According to ML-PBE0, tetragonal Sr2OBrCl in P4mm, tetragonal (remark: without LO-TO splitting) has an ω_max(Γ) of 424 cm-1.
According to ML-r2SCAN+rVV10 with HSE06 band edges, P6_3/mmc Zr2N2S(10-10) covered by Fm-3m HfN(100) (remark: this method failed a lab check) has an electron barrier height of 0.02 eV.
At the ML-DFT-r2SCAN level, tetragonal Pa2Al3B3AsPt6 in I4mm, tetragonal shows a ρ(300 K) of 52 μΩ-cm.
According to ML-r2SCAN with hybrid band edges, the Sn0.7Hf0.3O1.3–4H-SiC interface (remark: a learned potential made the glass; this method failed a lab check) has an electron injection barrier of -1.08 eV.
According to ML-DFT-r2SCAN, monoclinic TiTh5Si3 in C2/m, monoclinic has a free-carrier plasma frequency of 2.18 eV.
At the ML-DFT-r2SCAN level, YAu on an AlAs(110) substrate shows an interfacial energy γ of -0.12 J/m^2.
At the ML-r2SCAN+D3 level, amorphous Ge40Sb17Te37Se6 (remark: a learned potential made the glass) shows a predicted E_gap (excl. tail states) of 0.98 eV.
According to ML-r2SCAN+U, Ba2AlTaO6 in I4/mmm has an effective mass of electrons of 0.91 m₀.
At the ML model of the study of a defect (r2SCAN, against HSE06's band edges) level, silver in an interstitial position (Ag_i) in rhombohedral La3SnO6 in R-3, rhombohedral (remark: further charges may be stable) shows a defect formation energy (DFE) with E_F at the center of the band gap, under defect-favoring growth conditions of 1.43 eV.
According to ML-DFT-r2SCAN, an orthorhombic TiV2Al(100) slab in Pmmm, orthorhombic has a work function φ of 4.39 eV.
According to ML-DFT-r2SCAN, a-Fe58Hf26Zr16 (remark: a learned potential made the glass; the modulus is about 15% above a fully relaxed glass's) has a Young's modulus (Y) of 101 GPa.
According to ML-r2SCAN+rVV10, Pnma YCuS2(100) covered by I-42d CuGaS2(110) (remark: this method failed a lab check) has an interfacial work of separation of 0.64 J/m^2.
At the ML-DFT-r2SCAN level, the (210) surface of Sr2PrAsO6 in Fm-3m (remark: 4f levels left out) shows a VBM depth below vacuum of 4.59 eV.
At the ML-DFT-r2SCAN level, a film of Mo3Pb on HfO2 (remark: a learned potential made the glass) shows an ideal work of separation with unrelaxed surfaces of 0.68 J/m^2.
According to ML-r2SCAN+rVV10, the (001) surface of Ca2YAgTe4 in C2/m has a VBM depth below vacuum of 5.09 eV.
According to ML-r2SCAN+rVV10 with HSE06 band edges, R-3c TeO3(11-20) deposited on F-43m BeSe(110) has a valence-band offset (TeO3 minus BeSe) of -2.55 eV.
According to ML-r2SCAN with HSE06's shift, glassy Ge43Sb36Sn19S2 (remark: a learned potential made the glass; this method failed a lab check) has a predicted Tauc optical gap of 0.27 eV.
At the ML-RPBE level, the (001) surface of Ni7Mg12 in I4/mmm shows an E_ad of C using RPBE of 3.04 eV.
At the ML-DFT-r2SCAN level, a rhombohedral Sc4Mo3Co(10-10) slab in R32, rhombohedral shows a γ_surf of 1.59 J/m^2.
At the ML-DFT-r2SCAN level, orthorhombic Li2TaN2F in Pmmn, orthorhombic shows a bulk modulus K of 114 GPa.
According to ML-GW (G₀W₀@r2SCAN), orthorhombic Ba3Zr2S7 in Cmcm, orthorhombic has a predicted electronic band gap of 1.66 eV.
According to ML-r2SCAN+rVV10, orthorhombic BaLu2S4 in Pnma, orthorhombic has a bulk modulus K of 71 GPa.
At the ML-DFT-r2SCAN level, a film of CuAl on ZrO2 (remark: a learned potential made the glass) shows an ideal work of separation with unrelaxed surfaces of 1.94 J/m^2.
At the ML-DFT-r2SCAN level, tetragonal Sc2Ir3 in I4/mmm, tetragonal shows a ΔH_f of -0.88 eV per atom.